Estimates for ideal, clean interfaces

| Compound | Theory | Remark | Work of separation W_sep [J m-2] |
|---|---|---|---|
| TaIr3(100) [Pm-3m] deposited on Sb2Se3(100) [Pnma] | ML-predicted r²SCAN+rVV10 | this method failed a lab check: work of separation | 2.87 |
| HfO2(100) [Pca2_1] deposited on MoTe2(0001) [P6_3/mmc] | ML-predicted r²SCAN+rVV10 | - | 0.32 |
| Tm2O2S(0001) [P-3m1] deposited on ScPO4(100) [I4_1/amd] | ML-predicted r²SCAN+rVV10 | - | 1.14 |
| Pt3Si(10-1) [C2/m] deposited on Ti(0001) [P6_3/mmc] | ML-predicted r²SCAN+rVV10 | - | 5.15 |
| YMg(111) [Pm-3m] deposited on GaGeTe(0001) [R-3m] | ML-predicted r²SCAN+rVV10 | this method failed a lab check: work of separation | 1.54 |
| ScB2(10-11) [P6/mmm] deposited on GdVO4(110) [I4_1/amd] | ML-predicted r²SCAN+rVV10 | this method failed a lab check: work of separation | 1.71 |
| andalusite-type Al2SiO5(001) covered by Ag(111) | ML-predicted r²SCAN+rVV10 | this method failed a lab check: a work of adhesion's change between two substrates | 0.64 |
| Pd3Sn(100) [Pm-3m] deposited on CsAu(100) [Pm-3m] | ML-predicted r²SCAN+rVV10 | this method failed a lab check: work of separation | 1.47 |
| I4/mcm Mo5Ge3(110) on Aea2 Si2CN4(100) | ML-predicted r²SCAN+rVV10 | this method failed a lab check: work of separation | 2.26 |
| La10Si8O3(10-10) [P6/mmm] deposited on YIr2(111) [Fd-3m] | ML-predicted r²SCAN+rVV10 | - | 3.2 |
| GaN(110) [F-43m] deposited on Te2O5(100) [P2_1] | ML-predicted r²SCAN+rVV10 | - | 1.75 |
| Pnma HfSi(210) on Pnma Sr2Sn(100) | ML-predicted r²SCAN+rVV10 | this method failed a lab check: work of separation | 1.21 |
| Cu2HgGeS4(103) [I-42m] deposited on BaTiO3(110) [P4mm] | ML-predicted r²SCAN+rVV10 | - | 0.7 |
| Ir3Si(101) [I4/mcm] deposited on MgF2(101) [P4_2/mnm] | ML-predicted r²SCAN+rVV10 | this method failed a lab check: work of separation | 0.71 |
| SnWO4(010) [Pnna] deposited on Ta3N5(001) [Cmcm] | ML-predicted r²SCAN+rVV10 | - | 1.19 |
| Sn-terminated orthorhombic perovskite-type CaSnO3(010) covered by Ta(110) | ML-predicted r²SCAN+rVV10 | this method failed a lab check: a work of adhesion's change between two substrates | 3.97 |
| Rh(100) [Fm-3m] deposited on CdAs2O6(10-12) [P-31m] | ML-predicted r²SCAN+rVV10 | this method failed a lab check: work of separation | 1.8 |
| Cu2GeTe3(010) [Imm2] deposited on FePt(101) [P4/mmm] | ML-predicted r²SCAN+rVV10 | - | 1.56 |
| Be(10-10) [P6_3/mmc] deposited on LaAsTe(101) [Pnma] | ML-predicted r²SCAN+rVV10 | this method failed a lab check: work of separation | 0.96 |
| TiB(001) [Pnma] deposited on Ba2PdF6(100) [Cmce] | ML-predicted r²SCAN+rVV10 | this method failed a lab check: work of separation | 2.37 |
| ScSe(100) [Fm-3m] deposited on Tm2O2S(0001) [P-3m1] | ML-predicted r²SCAN+rVV10 | this method failed a lab check: work of separation | 1.55 |
| CuMnAs(001) [P4/nmm] deposited on PtSn(10-10) [P6_3/mmc] | ML-predicted r²SCAN+rVV10 | - | 2.23 |
| Pm-3m Ni3Si(111) on C2/m In2Si2O7(010) | ML-predicted r²SCAN+rVV10 | this method failed a lab check: work of separation | 2 |
| Pnma IrSi(101) on Fm-3m Au(111) | ML-predicted r²SCAN+rVV10 | - | 2.51 |
| CsBr(110) [Pm-3m] deposited on Gd3NbO7(100) [Cmcm] | ML-predicted r²SCAN+rVV10 | - | 0.86 |
| V-terminated cubic perovskite-type SrVO3(001) covered by Os(0001) | ML-predicted r²SCAN+rVV10 | this method has passed no lab check, and failed one on pairs that react | 1.85 |
| FeCo(110) [Pm-3m] deposited on CsPbBr3(010) [Pnma] | ML-predicted r²SCAN+rVV10 | this method failed a lab check: work of separation | 1.06 |
| NbIr(110) [P4/mmm] deposited on MoSe2(0001) [P6_3/mmc] | ML-predicted r²SCAN+rVV10 | this method failed a lab check: work of separation | 1.6 |
| P3121 Se(10-10) on Fm-3m K2S(111) | ML-predicted r²SCAN+rVV10 | - | 0.34 |
| Ba2TiO4(001) [P2_1/c] deposited on Pr2O2S(01-11) [P-3m1] | ML-predicted r²SCAN+rVV10 | - | 0.79 |
| P-3m1 PtSe2(0001) on P63/mmc MoSe2(0001) | ML-predicted r²SCAN+rVV10 | this method failed a lab check: work of separation | 0.31 |
| TaS3(10-1) [P2_1/m] deposited on Ti2Se(100) [Pnnm] | ML-predicted r²SCAN+rVV10 | - | 3.46 |